crystal; symmetry; theory; birefringence at long wavelengths
BaCoP2O7; No. 14; ML-r2SCAN+U shifted to the HSE06 gap; 0.0147